Compound, Space group, Method, Result
LaMg3Ag2, "P6/mmm, hexagonal", ML-r2SCAN meta-GGA, interband ε2 (3 eV) 7.07
ordered In0.4Ga0.6, "R-3m, rhombohedral", ML-r2SCAN meta-GGA, interband ε2 (0.5 eV) 163